| Formula | Theory | Interfacial distance [Å] |
|---|---|---|
| rock salt-type TaN(001) with a K(110) overlayer | ML-r²SCAN+rVV10 | 2.84 |